Estimated by a model fitted to DFT

β-Ga2O3, substitutional Zn on the Ga sublattice beside Mn at a Ga site by estimated HSE06 → binding energy associated with Mn_Ga(-1) + Zn_Ga(-1) → Mn_Ga–Zn_Ga(-2) -0.41 eV